compound & space group & system & theory & remark & transition level above valence band (0/-1) [eV] \\
\hline
cubic La₂Si₂O₇ & #227 & substitutional dysprosium on the lanthanum site (DyLa) & ML-r2SCAN with HSE06 band edges & further charges may be stable; 4f levels left out & 5.04 \\